# Values estimated by a neural network for materials that may not exist (not calculations)

When NbY3N2 in Cmcm is calculated with ML-HSE06, the estimated electronic band gap is 0.00 eV.
When Rb2CaCdCl6 in I4/m is calculated with ML-DD-r2SCANH with spin-orbit coupling, the estimated electronic band gap is 7.53 eV.
We ran ML-HSE06 with spin-orbit coupling on V2Sr3Na6Rb4Si3Se18 in P-3 and found that its estimated electronic band gap is 1.89 eV.
When strontium orthogermanate in Fddd is calculated with ML-HSE06, the estimated electronic band gap is 5.13 eV.
When TiMo2C3 in P-3m1 is calculated with ML-HSE06, the estimated electronic band gap is 0.00 eV.
When SnSc2S in I4_1/amd is calculated with ML-HSE06, the estimated electronic band gap is 0.00 eV.
When In7GaTe4Se16 in I-4 is calculated with ML-HSE06, the estimated electronic band gap is 2.00 eV.
We ran ML-HSE06 on Zn3Ge3N4 in P2 and found that its estimated electronic band gap is 0.07 eV.
We ran ML-HSE06 on PtAl3Ir4Cs in P4/nmm and found that its estimated electronic band gap is 0.00 eV.
We ran ML-HSE06 on CaIn4Se7 in Pmn21 and found that its estimated electronic band gap is 2.20 eV.
When InAuS2 in Pccm is calculated with ML-HSE06, the estimated electronic band gap is 2.14 eV.
We ran ML-DD-r2SCANH with spin-orbit coupling on Ca7Te6Se in R3m and found that its estimated electronic band gap is 3.13 eV.
When TlMn4Rb2Cs2Cl13 in P1 is calculated with ML-HSE06, the estimated electronic band gap is 4.44 eV.
When C20H13FO5 in P-1 is calculated with ML-HSE06, the estimated electronic band gap is 3.25 eV.
We ran ML-HSE06 on WSr3N4 in C2/c and found that its estimated electronic band gap is 3.23 eV.
We ran ML-HSE06 on FeSb3O7 in C2221 and found that its estimated electronic band gap is 0.00 eV.